Estimates, from a fitted model

# ML-estimated specific electrical resistance [μΩ cm]; ML-estimated incompressibility [GPa]; ML-estimated atomic volume Ω [Å³]; ML-estimated fusion temperature [K]
Au(NiB)2 = 33.0 205 10.1 1353
DyRh3Cl = 65 122 17.5 1605
CoNi2B2P = 62 210 9.2 1368
SrTi0.15V0.85O3 = 198 167 11.6 2046
TaC0.8946N0.0994 = 37.2 342 11.0 3636
Cr2Cu2C = 66 163 11.1 1414
Er3Zr6Ni6C4 = 92 142 15.5 1795
YbSi2Ni2 = 34.4 136 14.8 1706
LiTbSi = 105 64 20 1633
Nd3DySi7NiRh6 = 78 141 16.8 1914
SrV2As2 = 187 69 19.9 1858
TmAg2Ge2 = 28.1 90 19.1 1337
Na1.8Tb6Se5.9S0.1 = 85 58 25 1837
TiN0.9702Al0.0098 = 22.5 305 9.6 3146
Fe0.92Ru0.08Ge2 (I4/mcm) = 110 134 14.5 1128
ScOs3N2 = 84 277 12.3 1936
Na1.8Mo6Se5.8Te0.2 = 130 40.4 21 1252
YGaCe = 192 51 28 1427
SrAlPd (Pnma) = 30.2 58 23 1230
CeCrSb3 = 120 77 25 1336
In1.65Cr0.35 = 84 53 24 713
Cu2Co (Fd-3m) = 7.9 149 11.6 1274
Si5Ti2 = 20.2 147 14.1 1714
TbIr2Ni2 = 42.0 181 15.6 1865
Ho0.1Lu0.9InAu2 = 26.2 110 20 1537
LuNi0.6Ir1.4B2C = 68 233 11.6 2047
CrRu2CAs = 181 225 12.4 1625
Fe3MnCo = 24.2 141 12.0 1529
Ca2Pt2Al = 40.1 90 21 1563
Mn4Pb2O = 405 60 17.0 1134
SrAl2Cu3 = 25.0 76 17.8 1197
Cu3Pb2 = 26.1 68 18.1 763